formula  symmetry  theory  hole mass [m_e]
YHf<sub>2</sub>ZrN<sub>5</sub>  Cmcm, no. 63  ML-r2SCAN  0.73
C10H17N3O4  P21  ML-r2SCAN+rVV10  10.0